Estimates for ideal, clean interfaces

According to estimated r²SCAN+rVV10, cubic ThRh3 (110) grown on cubic PdCu3 (110) has a work of interfacial separation of 3.52 J/m2.
According to estimated r²SCAN+rVV10, hexagonal Zr (0001) grown on orthorhombic FeAl6 (111) has a work of interfacial separation of 3.34 J/m2.
According to estimated r²SCAN+rVV10, a Ca (001)/O-terminated PdCoO2 (0001) (delafossite type) stack (remark: this method has passed no lab check, and failed one on pairs that react) has a work of separation (WoS) of 4.91 J/m2.
At the estimated r²SCAN+rVV10 level, C2/m Ni3Sn4(100) on P-6m2 WN(10-12) shows a work of interfacial separation of 3.44 J/m2.
At the estimated r²SCAN+rVV10 level, hexagonal LaCu2 (0001) grown on rhombohedral B13C2 (0001) shows a work of interfacial separation of 3.23 J/m2.
According to estimated r²SCAN+rVV10, cubic Nb (111) grown on cubic KTaO3 (110) (remark: this method failed a lab check: work of separation) has a work of interfacial separation of 2.02 J/m2.
At the estimated r²SCAN+rVV10 level, cubic ErMg (110) grown on cubic LiTl (100) shows a work of interfacial separation of 1.74 J/m2.
According to estimated r²SCAN+rVV10, Fm-3m NaCl(100) on P-421m BaTe3(001) has a work of interfacial separation of 0.17 J/m2.
At the estimated r²SCAN+rVV10 level, rhombohedral NaInS2 (10-14) grown on tetragonal Si3Ge (112) [diamond structure (110)] shows a work of interfacial separation of 0.75 J/m2.
At the estimated r²SCAN+rVV10 level, P4/mbm Nb3B2(111) on I-42d AgGaSe2(110) (remark: this method failed a lab check: work of separation) shows a work of interfacial separation of 2.8 J/m2.
According to estimated r²SCAN+rVV10, cubic Cu3Au (111) grown on hexagonal Mg (10-10) has a work of interfacial separation of 2.27 J/m2.
At the estimated r²SCAN+rVV10 level, hexagonal Pd2Si (10-10) grown on cubic Au (110) shows a work of interfacial separation of 2.64 J/m2.
At the estimated r²SCAN+rVV10 level, P63/mmc Zr(0001) on Pm-3m VIr3(111) shows a work of interfacial separation of 5.41 J/m2.
According to estimated r²SCAN+rVV10, cubic Cr3Si (110) grown on orthorhombic GeS (100) (remark: this method failed a lab check: work of separation) has a work of interfacial separation of 3.44 J/m2.
At the estimated r²SCAN+rVV10 level, cubic LuMg (110) grown on hexagonal V2AlC (0001) shows a work of interfacial separation of 3.33 J/m2.
At the estimated r²SCAN+rVV10 level, Fd-3m LaRh2(111) on Fd-3m ZrMo2(111) shows a work of interfacial separation of 4.7 J/m2.
According to estimated r²SCAN+rVV10, P6222 TaGe2(0001) on P63/mmc Ru(0001) has a work of interfacial separation of 4.39 J/m2.
At the estimated r²SCAN+rVV10 level, Fm-3m YSe(100) on P-3m1 Ag2F(01-11) shows a work of interfacial separation of 2.21 J/m2.
According to estimated r²SCAN+rVV10, tetragonal TiAl (001) grown on orthorhombic Pd3S (001) has a work of interfacial separation of 4.48 J/m2.
At the estimated r²SCAN+rVV10 level, TaN (10-10) (P-6m2) grown on cubic CuI (111)A (remark: this method failed a lab check: work of separation) shows a work of interfacial separation of 0.5 J/m2.
According to estimated r²SCAN+rVV10, hexagonal BaAg5 (0001) grown on trigonal NiTe2 (0001) has a work of interfacial separation of 1.21 J/m2.
According to estimated r²SCAN+rVV10, tetragonal CoPt (001) grown on tetragonal Co2B (110) has a work of interfacial separation of 4.13 J/m2.
According to estimated r²SCAN+rVV10, cubic NbC (100) grown on hexagonal Ru7B3 (11-20) has a work of interfacial separation of 3.7 J/m2.
At the estimated r²SCAN+rVV10 level, tetragonal Pd4Se (001) grown on cubic Bi12GeO20 (100) (remark: this method failed a lab check: work of separation) shows a work of interfacial separation of 1.33 J/m2.